ML-r2SCAN meta-GGA gives amorphous Fe93Ge7 oxide (remark: a learned potential made the glass) an ε_s of 14.5.